Estimates from a network trained on simulations

With ML-DFT-r2SCAN, we obtain for a Va_O^{×} center in tetragonal Ba3VO5 (No. 123) (O-rich growth conditions) a formation energy E_f of 5.03 eV. Calculations on a Va_As^{×} center in trigonal As2In3 (No. 164) (As-rich growth conditions) with ML-DFT-r2SCAN yield a formation energy E_f of 1.35 eV. With ML-r2SCAN+U, we obtain for a neutral Mg vacancy in MgFe2O4 (I41/a) (Mg-rich) a formation energy E_f of 7.93 eV. Calculations on a Va_Sb^{×} center in orthorhombic PtSbSe (No. 31) (Sb-rich growth conditions) with ML-DFT-r2SCAN yield a formation energy E_f of 1.30 eV. Calculations on a Va_Pt^{×} center in tetragonal Be30Pt17Zn2 (No. 115) (Pt-rich growth conditions) with ML-DFT-r2SCAN yield a formation energy E_f of 1.41 eV. Calculations on a Va_Ca^{×} center in monoclinic Ca6ZnGa3 (No. 11) (Ca-rich growth conditions) with ML-DFT-r2SCAN yield a formation energy E_f of 1.05 eV. With ML-r2SCAN+U, we obtain for a Va_O^{×} center in orthorhombic Ca2Cr2O7 (No. 51) (O-rich growth conditions) a formation energy E_f of 2.16 eV. Calculations on a Va_O^{×} center in cubic Dy2CuAl8O16 (No. 215) (O-rich growth conditions) with ML-DFT-r2SCAN yield a formation energy E_f of 4.65 eV. With ML-r2SCAN+rVV10, we obtain for a Va_Sc^{×} center in rhombohedral Sc2SeS2 (No. 166) (Sc-rich growth conditions) a formation energy E_f of 8.03 eV. With ML-DFT-r2SCAN, we obtain for a Va_S^{×} center in orthorhombic Ag2Ni3HfS8 (No. 53) (S-rich growth conditions) a formation energy E_f of 1.14 eV. With ML-DFT-r2SCAN, we obtain for a Va_Ca^{×} center in tetragonal CaAg2Ga2 (No. 139) (Ca-rich growth conditions) a formation energy E_f of 3.18 eV. With ML-DFT-r2SCAN, we obtain for a neutral Sr vacancy in Sr3GeO (Imma) (Sr-rich) a formation energy E_f of 1.67 eV.